Compound, Functional, Interface energy [J/m²]
TaPd2 on InGaAs2(001), ML-r2SCAN, 0.7
La2Ni3/AlN(000-1) contact, ML-r2SCAN, 1.3
CaSi2/diamond(001) contact, ML-r2SCAN, 3.5
Eu/4H-SiC(0001) contact, ML-r2SCAN, 1.0
NbCrN on InGaAs2(001), ML-r2SCAN, 0.4
CoGa3 on AlGaN2(000-1), ML-r2SCAN, 1.6
ZrGa on InGaP2(110), ML-r2SCAN, -0.1
Rh2Ge on In2AsP(001), ML-r2SCAN, 0.6
Li/6H-SiC(0001) contact, ML-r2SCAN, 1.2
TiRu/GaN(10-10) contact, ML-r2SCAN, 1.4
Ti3Ir/H-terminated diamond(001) contact, ML-r2SCAN, 2.2
ZrGe on CdZnTe2(001), ML-r2SCAN, 0.5
CaGe2/AlSb(110) contact, ML-r2SCAN, 0.0
Mg/GaN(0001) contact, ML-r2SCAN, -0.5
Ni3B/In2AsP(110) contact, ML-r2SCAN, 0.9
Ti2AlC/InGaAs2(110) contact, ML-r2SCAN, -0.2